Surrogate-model predictions

We ran surrogate r²SCAN+rVV10 on I41/a AgTcO4(112) on P-3m1 CaI2(0001) and found that its interfacial work of separation is 0.22 J m-2.
We ran surrogate r²SCAN+rVV10 on Fd-3m YNi2(110) on P-3m1 Ti2O(10-10) and found that its interfacial work of separation is 4.15 J m-2.